{"compound": "ScNi2Au8", "space_group": "Pn-3m, #224", "method": "ML-DFT (r2SCAN)", "ε2^inter(3 eV)": 12.2}
{"compound": "Ba3MgNi2Ge4Pd12", "space_group": "R-3m, #166", "method": "ML-DFT (r2SCAN)", "ρλ product along the least favorable axis [×10⁻¹⁶ Ω m²]": 47.8}
{"compound": "Cs2GeF6 (cesium hexafluorogermanate)", "space_group": "P-3m1, #164", "method": "ML-r²SCAN+SOC", "spin splitting ΔCB [meV]": 0.0}
{"compound": "MgGe3O7", "space_group": "R-3", "system": "at 300 K", "method": "ML-r²SCAN+U", "coherence contribution to lattice thermal conductivity in percent": 2.6}
{"compound": "hexagonal C(0001) on CuGaS2(110)", "method": "ML-r²SCAN+rVV10 with HSE06 band edges", "remark": "this method failed a lab check", "φBp [eV]": 1.47}
{"compound": "ordered BaTe0.5625Se0.1875S0.25", "space_group": "Cmmm, #65", "method": "ML-r²SCAN+SOC", "coefficient α of the linear-in-k spin splitting in the conduction band [eV Å]": 0.0000}
{"compound": "SrCuGa5", "space_group": "P4/mmm", "method": "ML-DFT (r2SCAN)", "reflectance at 650 nm [%]": 75.1}
{"compound": "ordered CdGe0.5Sn0.5P2", "space_group": "I-4, #82", "system": "Ge-on-Cd antisite defect, at the defect's most favorable μ limit", "method": "ML-r²SCAN with HSE06 band edges", "remark": "further charges may be stable", "formation energy in the 0 charge state with the Fermi level at the valence band maximum [eV]": 1.44}
{"compound": "Nb6TiPt", "space_group": "Pm-3", "method": "ML-DFT (r2SCAN)", "reflectance at 450 nm [%]": 63.1}
{"compound": "Fe2SnF8", "space_group": "P-1", "system": "(1-11) surface, from the bulk band edges", "method": "ML-hybrid DFT (HSE06)", "E_vac − E_CBM [eV]": 5.00}
{"compound": "MgGa16Sn7O32", "space_group": "Pm, #6", "method": "ML-r²SCANh", "predicted band-gap energy (incl. SOC) [eV]": 3.40}
{"compound": "Al3V2Fe3Pt10Rh6", "space_group": "P1, #1", "method": "ML-DFT (r2SCAN)", "spin polarization of the density of states at the Fermi level [%]": -26}